Machine-learning estimates, not calculations

monoclinic ZrO2 in P21/c, nearest-neighbor pair of P on the O site and As in place of one Zr atom by estimated HSE06 (remark: shallow levels aren't counted) → ε(+6/+4) above the valence band maximum 1.7 eV